Approximate values from a learned model.

crystal & theory & remark & Young's modulus of elasticity [GPa] \\
\hline
glassy Hf0.55Si0.29Zr0.16Ox & ML-r²SCAN+rVV10 & a learned potential made the glass & 117 \\